Output of a DFT surrogate for possibly hypothetical materials:

At the ML-r²SCAN+rVV10 with HSE06 band edges level, a film of BaAgP (10-12) [P6_3/mmc] on TaRuSb (110) [F-43m] shows a valence-band offset (BaAgP minus TaRuSb) of 0.13 eV.

At the ML-r²SCAN+rVV10 with HSE06 band edges level, a film of MgO2H2 (0001) [P-3m1] on GaSb (110) [F-43m], fit 2 shows a valence-band offset (MgO2H2 minus GaSb) of -1.01 eV.